Surrogate-model predictions

crystal & symmetry & case & functional & remark & result \\
\hline
alpha-quartz SiO2 & P3221 & Sn on Si's site next to interstitial vanadium (V, which isn't a vacancy) & estimated HSE06 & shallow levels aren't counted & transition level ε(2+/+) measured down from the CBM 5.24 eV \\
4H-SiC & - & Cl in place of one C atom paired with N replacing a C atom & ML-estimated HSE06 & shallow levels aren't counted & depth of the 0/-1 level below the CBM 0.03 eV \\